ML-r2SCAN+rVV10 predicts that amorphous Hf93La7 oxide (remark: a learned potential made the glass) has a volumetric mass density of 9.27 g/cm³.
ML-DFT (r2SCAN) predicts that amorphous Fe–Zr–B (68 at.% Fe, 8 at.% Zr and 24 at.% B) (remark: a learned potential made the glass) has a volumetric mass density of 7.17 g/cm³.
ML-r2SCAN+rVV10 predicts that amorphous ZnWGeOx (Zn:W:Ge = 56:31:13) (remark: a learned potential made the glass) has a volumetric mass density of 5.77 g/cm³.
ML-r2SCAN+rVV10 predicts that amorphous Al-Bi-Sc-O-N (cation ratio Al:Bi:Sc = 67:22:11, N/(N+O) = 0.09) (remark: a learned potential made the glass) has a volumetric mass density of 4.84 g/cm³.
ML-DFT (r2SCAN) predicts that amorphous Fe–Co–B (62 at.% Fe, 27 at.% Co and 11 at.% B) (remark: a learned potential made the glass) has a volumetric mass density of 7.80 g/cm³.
ML-r2SCAN+rVV10 gives amorphous SiLaOx (Si:La = 54:46) (remark: a learned potential made the glass) a volumetric mass density of 4.48 g/cm³.
ML-r2SCAN+rVV10 predicts that amorphous Si69B23Al8 oxide (remark: a learned potential made the glass) has a volumetric mass density of 2.15 g/cm³.
ML-r2SCAN+rVV10 gives amorphous Ge–Sb–S (23 at.% Ge, 33 at.% Sb and 44 at.% S) (remark: a learned potential made the glass) a volumetric mass density of 4.31 g/cm³.